| Formula | Symmetry | Theory | B$_0$ [GPa] |
|---|---|---|---|
| AgAu$_6$Sn | Amm2, orthorhombic | ML-r²SCAN | 127 |
| Ag2GeO3 | Cc | ML-r²SCAN | 76 |
| Cr$_2$Zr$_3$N$_6$ | I4/mmm, tetragonal | ML-r²SCAN | 230 |
| InHTe | C2/m, monoclinic | ML-r2SCAN+rVV10 | 15.8 |
| Sc$_2$CF | I4$_1$/amd, tetragonal | ML-r²SCAN | 128 |
| TiV$_2$Ir | P4$_2$/mmc, tetragonal | ML-r²SCAN | 227 |
| Nb$_4$Si$_4$In$_3$Tl | P1, triclinic | ML-r2SCAN+rVV10 | 122 |
| TiZr$_2$As | Cmcm, orthorhombic | ML-r²SCAN | 123 |
| MgHg$_2$ZnTe$_4$ | I$\bar{4}$2m, tetragonal | ML-r2SCAN+rVV10 | 43.6 |
| Ca$_4$Li$_4$BAs$_3$S$_{12}$ | R3, rhombohedral | ML-r²SCAN | 30.8 |
| YV2As3 | Immm | ML-r²SCAN | 94 |
| Mn(H$_2$PO$_4$)$_2$·4H$_2$O | P$\bar{1}$, triclinic | ML-r2SCAN+U+rVV10 | 35.6 |